Calculated results with some random noise added

crystal  space group  system  method  remark  result
InGaZnO₄  P2/m  defect pair of interstitial oxygen and aluminum substituting for gallium, atomically ordered alloy  approximate hybrid DFT (HSE06)  -  charge-state transition level (+1/0) referenced to the VBM 0.57 eV
In₂O₃  Ia3̄  indium-vacancy-assisted migration of indium-site boron, bixbyite, -3 charge state  approximate DFT (r2SCAN)  -  3D migration barrier 2.45 eV
InP  F-43m  N migration by the vacancy mechanism, zinc-blende, on P's site, paired with a vacancy of P, charge -1  approximate DFT (r2SCAN)  -  3D migration barrier 2.69 eV
HfZrO4  Pc  Al on Hf's site next to La on Hf's site, an ordered alloy  approximate hybrid DFT (HSE06)  the host may rearrange around Al_Hf–La_Hf(0)  binding energy of the complex (energy cost of separating the pair) for neutral defects 1.62 eV
hexagonal BN  -  defect pair of a nitrogen monovacancy and carbon substituting for nitrogen  approximate hybrid DFT (HSE06)  -  binding energy of the complex (energy cost of separating the pair) for (C_N–V_N)[+1] formed from C_N[0] + V_N[+1] 0.7 eV
corundum (Al₂O₃)  -  defect pair of an oxygen monovacancy and carbon substituting for aluminum  approximate hybrid DFT (HSE06)  C_Al–v_O(-1) can rearrange into a lower defect; C_Al–v_O can rearrange into a lower defect  charge-state transition level (+1/-1) referenced to the VBM 4.8 eV
MgO  Fm3̄m  defect pair of sodium substituting for magnesium and boron substituting for magnesium  approximate hybrid DFT (HSE06)  -  charge-state transition level (-1/-2) under the CBM 0.5 eV
alpha-GaN  -  defect pair of iron substituting for gallium and boron substituting for gallium  approximate hybrid DFT (HSE06)  -  binding energy of the complex (energy cost of separating the pair) for (B_Ga–Fe_Ga)[0] formed from B_Ga[0] + Fe_Ga[0] 0.2 eV
CuAu-I ordered InGaAs2  P-4m2  Si on In's site next to a vacancy of In, an ordered alloy  approximate hybrid DFT (HSE06)  v_In can rearrange into a lower defect  binding energy of the complex (energy cost of separating the pair) for (Si_In–V_In)[-2] formed from Si_In[+1] + V_In[-2] + e⁻ 0.73 eV
diamond-cubic Ge  Fd-3m  N on Ge's site next to Si on Ge's site  approximate hybrid DFT (HSE06)  -  charge-state transition level (0/-1) referenced to the VBM 0.36 eV
baddeleyite-type HfO₂  -  defect pair of strontium substituting for hafnium and aluminum substituting for hafnium  approximate hybrid DFT (HSE06)  the host may rearrange around Al_Hf–Sr_Hf(+1); a lower state of Al_Hf–Sr_Hf(+1) may be missing; the host may rearrange around Sr_Hf(+1)  binding energy of the complex (energy cost of separating the pair) for (Al_Hf–Sr_Hf)[+1] formed from Al_Hf[0] + Sr_Hf[+1] 0.97 eV
4H-SiC  -  defect pair of sulfur substituting for carbon and nitrogen substituting for carbon  approximate hybrid DFT (HSE06)  at or just beyond a band edge in HSE06  charge-state transition level (0/-1) referenced to the VBM 3.57 eV
ZnSe  F4̄3m  arsenic interstitial migration, zinc-blende, -1 charge state  approximate DFT (r2SCAN)  In r2SCAN, at the highest saddle, a mostly filled level lies 0.18 eV above the host's conduction edge, so with that method's gap the defect may not hold this charge there  3D migration barrier 0.54 eV
β-Ga₂O₃  C2/m  defect pair of titanium substituting for gallium and carbon substituting for oxygen  approximate hybrid DFT (HSE06)  C_O–Ti_Ga(+6) has rearranged away from the named sites; C_O–Ti_Ga(+6) may not be converged; the host may rearrange around C_O–Ti_Ga(+5); C_O–Ti_Ga(+5) may not be converged; the host may rearrange around C_O–Ti_Ga(+6)  charge-state transition level (+6/+5) referenced to the VBM 1.24 eV
rutile GeO₂  -  defect pair of an oxygen monovacancy and aluminum substituting for germanium  approximate hybrid DFT (HSE06)  -  charge-state transition level (+1/-1) referenced to the VBM 2.77 eV
Ag  Fm3̄m  silver-vacancy-assisted migration of silver-site platinum, fcc  approximate DFT (r2SCAN)  -  3D migration barrier 1.22 eV